Surrogate-model predictions

- zinc-blende GaAs, Y_Ga substitution beside Ga on the As site: ML-estimated HSE06 (remark: shallow levels aren't counted) position of the 0/-1 level above the VBM 0.61 eV
- hexagonal La2O3 in P-3m1, Zr on the La sublattice next to the Ga_O substitutional defect: ML-predicted HSE06 (remark: shallow levels aren't counted) transition level for 0/-1 relative to the VBM 4.08 eV